- hexagonal CoTiO3 in P63/mmc, No. 194: ML-HSE06 hybrid DFT electronic contribution to the polarizability 7.2 Å³ per formula unit
- cubic SiAs4S8 in F-43m, No. 216: ML-r2SCAN meta-GGA electronic contribution to the polarizability 49.1 Å³ per formula unit
- hexagonal FeNaOF2 in P63/mmc, No. 194: ML-r2SCAN+U and HSE06 electronic contribution to the polarizability 5.71 Å³ per formula unit
- monoclinic MoInSr2O6 in P21/c, No. 14: ML-r2SCAN+U and HSE06 electronic contribution to the polarizability 16.9 Å³ per formula unit
- Ra3CaHf4O12 in Pm: ML-HSE06 hybrid DFT electronic contribution to the polarizability 36.5 Å³ per formula unit
- tetragonal PbCu4NbO17P4 in P4212, No. 90: ML-HSE06 hybrid DFT electronic contribution to the polarizability 35.8 Å³ per formula unit
- trigonal Mo2NiTlO8 in P-3m1, No. 164: ML-r2SCAN+U and HSE06 electronic contribution to the polarizability 24.5 Å³ per formula unit
- AgTa(VO4)2 in C2/m: ML-HSE06 hybrid DFT electronic contribution to the polarizability 21.3 Å³ per formula unit
- trigonal Mg2OS in P3m1, No. 156: ML-HSE06 hybrid DFT electronic contribution to the polarizability 6.8 Å³ per formula unit
- rhombohedral YPO3 in R3m, No. 160: ML-r2SCAN meta-GGA electronic contribution to the polarizability 7.8 Å³ per formula unit
- tetragonal SnGa2S in I-4m2, No. 119: ML-HSE06 hybrid DFT electronic contribution to the polarizability 18.2 Å³ per formula unit
- Ga2B2As3P in P1: ML-r2SCAN and r2SCAN+rVV10 electronic contribution to the polarizability 25.1 Å³ per formula unit
- monoclinic NbGaSrO5 in C2/c, No. 15: ML-HSE06 hybrid DFT electronic contribution to the polarizability 13.0 Å³ per formula unit
- sodalite-type Al6Sr4O12S: ML-r2SCAN meta-GGA electronic contribution to the polarizability 33.9 Å³ per formula unit
- tetragonal NdPO4 in I41/a, No. 88: ML-HSE06 hybrid DFT electronic contribution to the polarizability 7.4 Å³ per formula unit
- orthorhombic K2SbCl5 in Pmm2, No. 25: ML-HSE06 hybrid DFT electronic contribution to the polarizability 22.2 Å³ per formula unit
- Pt2SeS in Cm: ML-r2SCAN and r2SCAN+rVV10 electronic contribution to the polarizability 15.1 Å³ per formula unit
- triclinic Cu15Mg14Sr22AsP28 in P1, No. 1: ML-r2SCAN meta-GGA electronic contribution to the polarizability 74 Å³ per formula unit
- orthorhombic TiAg2SrO4 in I222, No. 23: ML-HSE06 hybrid DFT electronic contribution to the polarizability 15.4 Å³ per formula unit
- orthorhombic CdBa2Te3 in Pnma, No. 62: ML-HSE06 hybrid DFT electronic contribution to the polarizability 34.8 Å³ per formula unit
- Ca3TiSnF12 in P3c1: ML-HSE06 hybrid DFT electronic contribution to the polarizability 18.2 Å³ per formula unit
- Ca3Mg5Si8As16 in I-4: ML-r2SCAN meta-GGA electronic contribution to the polarizability 85 Å³ per formula unit
- La2Hf3W9O24 in P2/c: ML-HSE06 hybrid DFT electronic contribution to the polarizability 57.7 Å³ per formula unit
- hexagonal NbRb3F8 in P63mc, No. 186: ML-r2SCAN meta-GGA electronic contribution to the polarizability 14.1 Å³ per formula unit